Na2LiMg21Te21Cl3 [Cm] was studied in ML-r2SCAN+rVV10 and r2SCAN, where its α_h equals 2.16.

triclinic Ba6Sr3SbAs2P3 [P-1, #2] was studied in ML-r2SCAN meta-GGA, where its α_h equals 1.89.

Within ML-r2SCAN meta-GGA, orthorhombic Ba2Bi2O5 [Pnma, #62] is found to have an α_h of 4.4.

Within ML-r2SCAN meta-GGA, trigonal SrCaLi2P2 [P-3m1, #164] is found to have an α_h of 1.13.

Within ML-r2SCAN+rVV10 and r2SCAN, orthorhombic BaAg2SiSe4 [I222, #23] is found to have an α_h of 1.15.

Within ML-r2SCAN meta-GGA, CaAs [P-62m] is found to have an α_h of 0.72.

Within ML-r2SCAN meta-GGA, Bi2MoO4(TeO3) [P21] is found to have an α_h of 4.9.

Within ML-r2SCAN+rVV10 and r2SCAN, orthorhombic Rb8ScAg3Bi4 [Cmcm, #63] is found to have an α_h of 2.80.

cubic Cs2Pb2O3 [I213, #199] was studied in ML-r2SCAN meta-GGA, where its α_h equals 1.56.

monoclinic Y4Th3Te12 [Cm, #8] was studied in ML-r2SCAN+rVV10 and r2SCAN, where its α_h equals 1.07.

rhombohedral K2Sn(OH)6 [R-3, #148] was studied in ML-r2SCAN meta-GGA, where its α_h equals 10.6.

Within ML-r2SCAN meta-GGA, Ba3MgTa2O9 [P-3m1] is found to have an α_h of 4.1.